Estimates, from a fitted model

Columns: ML-estimated highest zone-centre phonon frequency [cm⁻¹]; ML-estimated bulk modulus [gigapascals]; ML-estimated coefficient of linear thermal expansion [ppm/K]
K0.1Li0.9H3O2: 3359 25.4 27
H₀.₀₂Mn₀.₉₉O₂.₀₁Rh₀.₀₁: 823 189 7.2
F4̄3m GaAs₀.₇₃P₀.₂₇: 350 78 6.2
Rb₃CuGe₄Au₅: 252 44.7 24
CaIr0.4Pt0.6O3: 674 165 10
Al₄CoSb₃O₁₅: 870 211 5.7
Tl₃CrO₆: 782 71 12
Na₁₂Mn₄Cl₂O₁₇: 810 52 24
SnC₃I₄Br₁₂: 888 8.2 33
Cs₂HfK₄MnSb₄: 243 18.7 27
Co₂Sn₃O₈: 701 167 8
RbV(GeO₃)₃: 1013 68 6.3
K₄ReH₂F₁₀: 1340 25.1 30
Sr₂PO₄: 994 89 14
Rb₃GdO₃: 439 39.4 21
K4H10Nb3F29: 1784 13.9 31
K₂Mn₃NiO₈: 694 76 14
Cs₀.₈₅Rb₀.₁₅VOF₄: 1055 15.5 28
MgZn4S5: 378 73 6.7
HoRuGa₃: 268 115 12
Sc4Te3S3: 321 51 13
Pnma TlGeO₂: 727 36.1 15
CaLaO₃: 613 106 12
Au₃HfV₂: 226 171 11